orthorhombic InI (010) deposited on monoclinic HgCdO2 (11-1) | ML-r2SCAN+rVV10 with HSE06 band edges | valence offset (film less substrate) 1.7 eV